Estimated by a model fitted to DFT

estimated HSE06 run on monoclinic HfO2, Fe on Hf's site next to interstitial C (remark: shallow levels aren't counted) finished: transition level for -1/-2 relative to the VBM = 3.75 eV